A fitted model's guesses for real and hypothetical materials (not first-principles results):

When Pr2CuGa7 (space group P4mm) is calculated with ML-r2SCAN, the √⟨v_F²⟩ is 6.19 ×10⁵ m/s.
When PbSrF6 (space group R-3) is calculated with ML-HSE06, the optical anisotropy Δn is 0.016.
We ran ML-r2SCAN on strontium scandium gold germanide (Sr2ScAu3Ge4) (space group P-4m2) and found that its T_vis of a 10 nm film is 27.9 %.
When Ca4TlSbS (space group I4mm) is calculated with ML-r²SCAN+SOC, the spin splitting of the conduction band is 4.2 meV.